Estimates, from a fitted model

Input parameters for the lithium telluride LiTe<sub>2</sub>: ML-estimated melting temperature = 832 K
Input parameters for NaHTeO<sub>4</sub>: ML-estimated static permittivity = 8.5
Input parameters for Cs<sub>1.96</sub>K<sub>0.04</sub>TeCl<sub>6</sub>: ML-estimated highest phonon frequency = 278 wavenumbers
Input parameters for Ge<sub>0.05</sub>Pb<sub>0.9</sub>Se<sub>0.95</sub>S<sub>0.1</sub>: ML-estimated bandgap = 0.30 eV
Input parameters for CdErCs<sub>4</sub>As<sub>3</sub>Se<sub>9</sub>: ML-estimated bandgap = 1.85 eV
Input parameters for Pt3P5: ML-estimated enthalpy of formation ΔH_f = -0.40 eV per atom
Input parameters for the magnesium tin oxide Mg<sub>0.94</sub>Sn<sub>0.06</sub>O: ML-estimated bandgap = 6.43 eV
Input parameters for CsVF3: ML-estimated volume per atom V₀ = 16.50 Å³ per atom